Calculated results with some random noise added

alpha-quartz GeO2 (P3121), N on O's site next to N on O's site by approximate DFT-HSE06 → transition level ε(1+/0) measured from the VBM 3.45 eV
orthorhombic YF<sub>3</sub> (Pnma), P<sub>i</sub> migration, 5+ charge state by approximate DFT-r2SCAN (remark: 1 of the search's elastic bands or relaxations gave no result, which could hide a lower path) → migration barrier E<sub>m</sub> in the [0 1 0] direction 2.79 eV
monoclinic HfO<sub>2</sub> (P2<sub>1</sub>/c), vacancy–hydrogen defect pair (V<sub>Hf</sub>–H<sub>i</sub>) by approximate DFT-HSE06 (remark: the host may rearrange around v_Hf–H_i(-5); v_Hf–H_i(-5) may not be converged) → transition level ε(3-/5-) measured from the VBM 5.77 eV
wurtzite GaN (P63mc), Ca on Ga's site next to a vacancy of Ga by approximate DFT-HSE06 (remark: Ca_Ga–v_Ga(+1) can rearrange into a lower defect; the host may rearrange around Ca_Ga–v_Ga(+1); the host may rearrange around Ca_Ga–v_Ga(0); Ca_Ga–v_Ga can rearrange into a lower defect) → transition level ε(1+/0) measured from the VBM 1 eV
zincblende ZnSe (F-43m), vacancy-assisted diffusion of substitutional lithium on zinc sites, 3- charge state by approximate DFT-HSE06 (remark: The guest and the vacancy have formal charges of one sign, so they may repel, and be kept together only by the definition) → 3D migration energy barrier E<sub>m</sub> 1.62 eV
α-Al<sub>2</sub>O<sub>3</sub>, hafnium–zinc defect pair (Hf<sub>Al</sub>–Zn<sub>Al</sub>) by approximate DFT-HSE06 → transition level ε(1+/0) measured down from the CBM 7.93 eV
zincblende Si<sub>0.5</sub>Ge<sub>0.5</sub>, boron–oxygen defect pair (B<sub>Si</sub>–O<sub>i</sub>), alloy in an ordered configuration by approximate DFT-HSE06 (remark: B_Si(-1) can rearrange into a lower defect) → binding energy of the complex (> 0 is attractive) for B<sub>Si</sub><sup>1-</sup> + O<sub>i</sub><sup>0</sup> → (B<sub>Si</sub>-O<sub>i</sub>)<sup>1-</sup> 0.25 eV
cubic Y2O3 (Ia-3), Hf on Y's site next to a vacancy of O by approximate DFT-HSE06 → transition level ε(0/1-) measured from the VBM 5.52 eV
AlN (P63mc), Ti migration by the interstitial mechanism, wurtzite, charge +2, unpaired electrons: 2 by approximate DFT-r2SCAN (remark: r2SCAN's barrier changed by +0.32 eV from the smaller supercell to the larger, so it may not be converged in the cell's size; The lowest form's or the saddle's largest moves, in the smaller cell and then in HSE06, add up to over 0.8 Å, so HSE06's value is less sure) → E<sub>m</sub> in the (0 0 1) plane 2.81 eV
bixbyite In<sub>2</sub>O<sub>3</sub>, titanium–oxygen defect pair (Ti<sub>In</sub>–O<sub>i</sub>) by approximate DFT-HSE06 → transition level ε(2+/1+) measured from the VBM 0.43 eV
ordered Hf<sub>0.5</sub>Zr<sub>0.5</sub>O<sub>2</sub> (Pc), carbon–gallium defect pair (C<sub>O</sub>–Ga<sub>Hf</sub>), alloy in an ordered configuration by approximate DFT-HSE06 → binding energy of the complex (> 0 is attractive) for neutral pair from neutral constituents 3.87 eV
zincblende GaAs, selenium–tin defect pair (Se<sub>As</sub>–Sn<sub>Ga</sub>) by approximate DFT-HSE06 → transition level ε(2+/0) measured from the VBM 1.29 eV
wurtzite ZnO (P6<sub>3</sub>mc), silver–fluorine defect pair (Ag<sub>Zn</sub>–F<sub>O</sub>) by approximate DFT-HSE06 → binding energy of the complex (> 0 is attractive) for Ag<sub>Zn</sub><sup>0</sup> + F<sub>O</sub><sup>1+</sup> → (Ag<sub>Zn</sub>-F<sub>O</sub>)<sup>1+</sup> 0.87 eV
baddeleyite (ZrO<sub>2</sub>), hafnium–scandium defect pair (Hf<sub>Zr</sub>–Sc<sub>Zr</sub>) by approximate DFT-HSE06 → binding energy of the complex (> 0 is attractive) for Hf<sub>Zr</sub><sup>0</sup> + Sc<sub>Zr</sub><sup>1-</sup> → (Hf<sub>Zr</sub>-Sc<sub>Zr</sub>)<sup>1-</sup> -0.13 eV
h-BN (P63/mmc), Mg on B's site next to Mg on B's site by approximate DFT-HSE06 (remark: Mg_B–Mg_B(+2) can rearrange into a lower defect; the host may rearrange around Mg_B–Mg_B(+2); the host may rearrange around Mg_B–Mg_B(+1); Mg_B–Mg_B can rearrange into a lower defect) → transition level ε(2+/1+) measured from the VBM -0.2 eV
wurtzite BeO (P6<sub>3</sub>mc), Si<sub>i</sub> migration, 4+ charge state by approximate DFT-r2SCAN (remark: In r2SCAN another form that isn't compact lies up to 0.5 eV below the one that the barrier counts from) → E<sub>m</sub> in the (0 0 1) plane 2.7 eV